# Values estimated by a neural network for materials that may not exist

When hexagonal Mn4SbPo3 in P-6m2 is calculated with ML-r²SCAN, the bulk modulus is 44.2 GPa.
We ran ML-r²SCAN on orthorhombic IrTa6RuMn in Fmm2 and found that its estimated band gap is 0.00 eV.
We ran ML-r2SCAN+rVV10 on orthorhombic lead disulfide in Pnnm (remark: without LO-TO splitting) and found that its highest zone-center phonon frequency is 513 cm-1.
We ran ML-r²SCAN on hexagonal YLa7 in P-6m2 and found that its formation energy is 0.02 eV/atom.
We ran ML-r2SCAN+rVV10 on TiN(001) on MoN(0001) (δ-MoN structure) (remark: this method failed a lab check) and found that its work of separation is 2.59 J/m².
When Ca6La2Fe4O15 in Cc is calculated with ML-r²SCAN, the formation energy is -2.78 eV/atom.
We ran ML-r2SCAN+rVV10 on monoclinic SnAgTeSe4 in P21/m and found that its bulk modulus is 34.4 GPa.
When β-In0.25Ga1.75O3/β-Al1.25Ga0.75O3 on β-Al1.25Ga0.75O3(001) is calculated with an ML model of a dielectric-dependent hybrid + spin-orbit coupling (remark: this method failed a lab check), the hole barrier from the first layer into the second is 0.28 eV.
We ran ML-r2SCAN+rVV10 on double-layer Hf3Se2 (remark: this method failed a lab check) and found that its work of separation is 0.502 J/m².
When the La_{Ba} defect in trigonal Zn2SrBaO2Se2 in P3m1 (under the most favorable growth conditions for the defect) is calculated with ML-r2SCAN with HSE06 band edges (remark: further charges may be stable), the formation energy with Fermi level in mid gap is -0.70 eV.
When monoclinic CoNi7La16O32 in P2/m is calculated with ML-r²SCAN, the hole mass is 4.5 m_e.
When Y2Fe2Zn in Immm is calculated with ML-r²SCAN, the estimated band gap is 0.00 eV.
We ran ML-r2SCAN+rVV10 with HSE06 band edges on tetragonal Sn(101) on top of cubic SrCl2(110) (remark: this method failed a lab check) and found that its electron barrier is 3.02 eV.
When a (100)-oriented surface of monoclinic VAg24Sb7S32 in Cm is calculated with ML-r²SCAN, the surface energy is 0.22 J/m2.
When bilayer ZrNbS4 is calculated with ML-r2SCAN+rVV10 (remark: this method failed a lab check), the work of separation is 0.328 J/m².
We ran ML-r²SCAN on the V_{S}⁰ defect in monoclinic SmNaP2S6 in P21/c (S-rich) and found that its formation energy is 1.33 eV.